## ordered Cs2.25Rb0.75SbO3 (100) (P213, #198), from the bulk band edges
ML-r2SCAN+rVV10 results
IP: 3.00 eV

## ordered Ge0.1Si0.9 (210) (I-4, #82), from the bulk band edges
ML-HSE06 results
IP: 5.27 eV

## CrSnO4B (001) (Pnma, #62), from the bulk band edges
ML-r2SCAN+U results
IP: 5.29 eV

## Al3Lu2C3N (10-12) (P63/mmc, #194), from the bulk band edges
ML-r²SCAN results
IP: 3.82 eV

## Ti2Ra3O7 (001) (I4/mmm, #139), from the bulk band edges
ML-r²SCAN results
IP: 3.00 eV

## M-Ta3LiO8 (001), from the bulk band edges
ML-r²SCAN results
IP: 9.15 eV

## CdZn5Te2As2Se (11-1) (P2/c, #13), from the bulk band edges
ML-r2SCAN+rVV10 results
IP: 5.16 eV

## CoCu2SiS4 (120) (Pmn21, #31), from the bulk band edges
ML-r²SCAN results
IP: 5.36 eV